Estimates for ideal, clean interfaces

ML-r2SCAN+rVV10 run on Au (001) on zircon-type HfSiO4 (101) (remark: this method failed a lab check: a work of adhesion's change between two substrates) finished: work of separation = 1 J/m2
ML-r2SCAN+rVV10 run on TaN (11-20) [P-62m]/GaO2H (100) stack (remark: this method failed a lab check: work of separation) finished: work of separation = 1.6 J/m2
ML-r2SCAN+rVV10 run on WN (10-12)/BaSrTi2O6 (110) [perovskite (100)] stack (remark: this method failed a lab check: work of separation) finished: work of separation = 3.1 J/m2
ML-r2SCAN+rVV10 run on Im-3m V(110) on Fm-3m InTe(110) finished: work of separation = 2.4 J/m2
ML-r2SCAN+rVV10 run on PtSi (011)/PdTe2 (0001) stack finished: work of separation = 1.2 J/m2
ML-r2SCAN+rVV10 run on Ta2C (0001)/Ag2ZnSiS4 (010) stack (remark: this method failed a lab check: work of separation) finished: work of separation = 2.3 J/m2
ML-r2SCAN+rVV10 run on Ag(111) on ZnTiO3(10−14) (ilmenite structure) (remark: this method failed a lab check: a work of adhesion's change between two substrates) finished: work of separation = 0.8 J/m2
ML-r2SCAN+rVV10 run on Pm-3m ScPt(110) on Imm2 Cu2GeTe3(121) finished: work of separation = 1.7 J/m2
ML-r2SCAN+rVV10 run on Ho (10-10)/KMgF3 (100) stack (remark: this method failed a lab check: work of separation) finished: work of separation = 0.7 J/m2
ML-r2SCAN+rVV10 run on Ni3S2 (10-11)/NbAu2 (11-20) stack finished: work of separation = 2.4 J/m2
ML-r2SCAN+rVV10 run on Nb6C5 (110)/Nb3S4 (11-20) stack finished: work of separation = 2 J/m2
ML-r2SCAN+rVV10 run on Ta (110) on zircon-type YPO4 (100) (remark: this method failed a lab check: a work of adhesion's change between two substrates) finished: work of separation = 1.2 J/m2
ML-r2SCAN+rVV10 run on Pm-3m VTc(100) on Fd-3m YRh2(110) finished: work of separation = 4.8 J/m2
ML-r2SCAN+rVV10 run on Cu3Al (100)/NaNO3 (0001) stack (remark: this method failed a lab check: work of separation) finished: work of separation = 1.2 J/m2
ML-r2SCAN+rVV10 run on Pm-3m ScPd3(100) on P4/mmm FeNi(101) finished: work of separation = 3.6 J/m2
ML-r2SCAN+rVV10 run on Pb (111) on B-terminated aluminium diboride-type AlB2 (0001) (remark: this method has passed no lab check, and failed one on pairs that react) finished: work of separation = 1.3 J/m2
ML-r2SCAN+rVV10 run on ZrSi2 (001)/Si2N2O (100) stack (remark: this method failed a lab check: work of separation) finished: work of separation = 2.6 J/m2
ML-r2SCAN+rVV10 run on Sr2Ta2O7 (010)/Sb2S3 (100) stack finished: work of separation = 0.4 J/m2
ML-r2SCAN+rVV10 run on Ir3Ge7 (100)/Li (110) stack finished: work of separation = 2.2 J/m2
ML-r2SCAN+rVV10 run on CdTe (100)/BaHI (001) stack finished: work of separation = 0.4 J/m2
ML-r2SCAN+rVV10 run on Bi (0001) on TiO2 (001) (anatase type) (remark: this method failed a lab check: a work of adhesion's change between two substrates) finished: work of separation = 0.3 J/m2
ML-r2SCAN+rVV10 run on Cr3C (011)/Ru (10-10) stack finished: work of separation = 6.1 J/m2
ML-r2SCAN+rVV10 run on MnTiO3 (01-12)/BaF2 (110) stack finished: work of separation = 0.8 J/m2
ML-r2SCAN+rVV10 run on MnF2 (110)/MgGeN2 (100) stack finished: work of separation = 1.4 J/m2